Estimates for ideal, clean interfaces

* tetragonal Ta₂B(101) on top of rhombohedral KLaTe₂(0001): estimated r2SCAN+rVV10 (remark: this method failed a lab check: work of separation) work of separation 0.56 J m-2
* cubic NdB₆(111) on top of cubic ZnSe(110): estimated r2SCAN+rVV10 (remark: this method failed a lab check: work of separation) work of separation 0.59 J m-2
* Pb(111)/In₂O₃(011̄2) (corundum structure) stack: estimated r2SCAN+rVV10 (remark: this method failed a lab check: a work of adhesion's change between two substrates) work of separation 0.93 J m-2
* hexagonal ZrNi₃(101̄0) on top of MgCu2-type YNi₂(111): estimated r2SCAN+rVV10 work of separation 3.86 J m-2
* Fd-3m LaRh2(110) on Ibam V6Si5(011): estimated r2SCAN+rVV10 work of separation 3.75 J m-2
* P-6m2 WC(10-10) on Fd-3m YRh2(111): estimated r2SCAN+rVV10 work of separation 3.94 J m-2
* CrB-type TaB(001) on top of cubic Yb(110): estimated r2SCAN+rVV10 work of separation 2.35 J m-2
* F-43m AlSb(110) on F-43m InAs(110): estimated r2SCAN+rVV10 work of separation 1.52 J m-2
* monoclinic NbSb₂(201̄) on top of orthorhombic ThSe₂(101): estimated r2SCAN+rVV10 (remark: this method failed a lab check: work of separation) work of separation 0.45 J m-2
* I4/mmm TiAl3(112) on Pnma Ni2Si(001): estimated r2SCAN+rVV10 work of separation 3.54 J m-2
* tetragonal MoSi₂(101) on top of monoclinic Ni₃Sn₄(100): estimated r2SCAN+rVV10 work of separation 2.91 J m-2
* monoclinic Pt₃Si(101̄) on top of orthorhombic YGe(001): estimated r2SCAN+rVV10 work of separation 3.23 J m-2
* cubic YN(100) on top of cubic TlBr(100): estimated r2SCAN+rVV10 work of separation 0.36 J m-2
* P4/mmm K2PtCl4(001) on Pnma LaBO3(101): estimated r2SCAN+rVV10 work of separation 0.44 J m-2
* cubic MgAu(110) on top of trigonal HfS₂(0001): estimated r2SCAN+rVV10 (remark: this method failed a lab check: work of separation) work of separation 0.67 J m-2
* tetragonal NbAs(001) on top of monoclinic Pt₆Si₅(001): estimated r2SCAN+rVV10 work of separation 4.13 J m-2
* Be(0001)/Ta₂C(011̄2) (anti-CdI2 structure) stack: estimated r2SCAN+rVV10 (remark: this method has passed no lab check, and failed one on pairs that react) work of separation 3.46 J m-2
* monoclinic Ni₃Sn₄(100) on top of cubic NaCl(100): estimated r2SCAN+rVV10 (remark: this method failed a lab check: work of separation) work of separation 0.74 J m-2
* hexagonal Be(101̄1) on top of cubic AgBr(111): estimated r2SCAN+rVV10 (remark: this method failed a lab check: work of separation) work of separation 1.07 J m-2
* monoclinic TaSb₂(101̄) on top of trigonal SrMg₂Bi₂(101̄1): estimated r2SCAN+rVV10 (remark: this method failed a lab check: work of separation) work of separation 0.61 J m-2
* cubic C(110) on top of cubic Cs₂TeCl₆(111): estimated r2SCAN+rVV10 work of separation 0.26 J m-2
* Fm-3m Cu(100) on P-31m PbSb2O6(10-11): estimated r2SCAN+rVV10 (remark: this method failed a lab check: work of separation) work of separation 1.57 J m-2
* Pm-3m TmMg(110) on Fm-3m LaMg3(110): estimated r2SCAN+rVV10 work of separation 2.02 J m-2
* Pmmn RuB2(001) on R-3 NaBiO3(0001): estimated r2SCAN+rVV10 (remark: this method failed a lab check: work of separation) work of separation 2.55 J m-2
* hexagonal MoN(101̄0) on top of cubic ZrRh₃(110): estimated r2SCAN+rVV10 work of separation 3.85 J m-2
* tetragonal Nb₅Si₃(110) on top of orthorhombic Mo₂C(111): estimated r2SCAN+rVV10 work of separation 4.37 J m-2
* Mo(110)/B-ended YB₂(0001) (aluminium diboride structure) stack: estimated r2SCAN+rVV10 (remark: this method has passed no lab check, and failed one on pairs that react) work of separation 6.27 J m-2
* Re(0001) on VB(101) (CrB structure): estimated r2SCAN+rVV10 (remark: this method has passed no lab check, and failed one on pairs that react) work of separation 4.83 J m-2
* Ama2 Sr2GeSe4(010) on Fd-3m Gd2Sn2O7(110): estimated r2SCAN+rVV10 work of separation 0.83 J m-2
* fcc Cu(111) on top of cubic LaSn₃(100): estimated r2SCAN+rVV10 work of separation 2.18 J m-2
* hexagonal WC(101̄0) on top of hexagonal Hf₃Al₃C₅(0001): estimated r2SCAN+rVV10 work of separation 4.41 J m-2
* cubic BaMoO₃(100) on top of tetragonal Ta₂Ni(101): estimated r2SCAN+rVV10 work of separation 3.33 J m-2